Au5Sn on c-BN(001)
functional: ML-r2SCAN with HSE06 band edges
remark: this method failed a lab check
φBn: 3.3 eV

YCu2 deposited on Si (001)
functional: ML-r2SCAN with HSE06 band edges
remark: this method failed a lab check
φBn: 0.2 eV

TiRe deposited on AlGaAs2 (110)
functional: ML-r2SCAN with HSE06 band edges
remark: this method failed a lab check
φBn: 0.7 eV

NbAu2 deposited on AlN (000-1)
functional: ML-r2SCAN with HSE06 band edges
remark: this method failed a lab check
φBn: 2.6 eV

MgRh deposited on AlN (000-1)
functional: ML-r2SCAN with HSE06 band edges
remark: this method failed a lab check
φBn: 2.8 eV

Ta3Sn deposited on GaAs (110)
functional: ML-r2SCAN with HSE06 band edges
remark: this method failed a lab check
φBn: 0.6 eV

PdSn deposited on Si (001), with interfacial Bi
functional: ML-r2SCAN with HSE06 band edges
remark: this method failed a lab check
φBn: 0.5 eV

LaPt2 deposited on InGaP2 (001)
functional: ML-r2SCAN with HSE06 band edges
remark: this method failed a lab check
φBn: 0.6 eV

MoAl5 on AlSb(110)
functional: ML-r2SCAN with HSE06 band edges
remark: this method failed a lab check
φBn: 0.9 eV

RhSn deposited on AlGaN2 (0001)
functional: ML-r2SCAN with HSE06 band edges
remark: this method failed a lab check
φBn: 1.6 eV

OsO2 on c-BN(001)
functional: ML-r2SCAN with HSE06 band edges
remark: this method failed a lab check
φBn: 4.2 eV

TaIr3 on BeTe(001)
functional: ML-r2SCAN with HSE06 band edges
remark: this method failed a lab check
φBn: 2.2 eV

ZrRu deposited on ZnTe (001)
functional: ML-r2SCAN with HSE06 band edges
remark: this method failed a lab check
φBn: 1.1 eV

SrSi on AlP(001)
functional: ML-r2SCAN with HSE06 band edges
remark: this method failed a lab check
φBn: 0.5 eV

ErPt3 deposited on α-Ga2O3 (0001)
functional: ML-r2SCAN with HSE06 band edges
remark: this method failed a lab check; 4f levels left out
φBn: 0.7 eV

PtPb4 on CdTe(110)
functional: ML-r2SCAN with HSE06 band edges
remark: this method failed a lab check
φBn: 0.3 eV

TaSn2 deposited on ZnS (001)
functional: ML-r2SCAN with HSE06 band edges
remark: this method failed a lab check
φBn: 1.5 eV

VGe2 on GaAs(001)
functional: ML-r2SCAN with HSE06 band edges
remark: this method failed a lab check
φBn: 0.7 eV

BaGe on 3C-SiC(001)
functional: ML-r2SCAN with HSE06 band edges
remark: this method failed a lab check
φBn: 0.5 eV

HfIr3 deposited on F-terminated diamond (001)
functional: ML-r2SCAN with HSE06 band edges
remark: this method failed a lab check
φBn: 0.9 eV

YCu2 deposited on β-Ga2O3 (100)
functional: ML-r2SCAN with HSE06 band edges
remark: this method failed a lab check
φBn: 0.1 eV

ZrRu2 on AlGaAs2(110)
functional: ML-r2SCAN with HSE06 band edges
remark: this method failed a lab check
φBn: 0.7 eV

Ni deposited on β-Ga2O3 (001)
functional: ML-r2SCAN with HSE06 band edges
remark: this method failed a lab check
φBn: 1.1 eV

Zr5Si3 on Ge(111)
functional: ML-r2SCAN with HSE06 band edges
remark: this method failed a lab check
φBn: 0.5 eV

Pd2Ga on 4H-SiC(0001)
functional: ML-r2SCAN with HSE06 band edges
remark: this method failed a lab check
φBn: 1.5 eV

YAu deposited on ZnO (10-10)
functional: ML-r2SCAN with HSE06 band edges
remark: this method failed a lab check
φBn: -0.3 eV

Co deposited on Ge (110)
functional: ML-r2SCAN with HSE06 band edges
remark: this method failed a lab check
φBn: 0.5 eV

Pt2Si deposited on InP (110)
functional: ML-r2SCAN with HSE06 band edges
remark: this method failed a lab check
φBn: 0.3 eV

ScCu2Ga on Si(110), with segregated Sc
functional: ML-r2SCAN with HSE06 band edges
remark: this method failed a lab check
φBn: 0.3 eV

VNi2Ga deposited on AlGaN2 (10-10)
functional: ML-r2SCAN with HSE06 band edges
remark: this method failed a lab check
φBn: 1.8 eV

Au2Ga deposited on ZnO (0001)
functional: ML-r2SCAN with HSE06 band edges
remark: this method failed a lab check
φBn: 0.0 eV

YB2 on c-BN(001)
functional: ML-r2SCAN with HSE06 band edges
remark: this method failed a lab check
φBn: 3.1 eV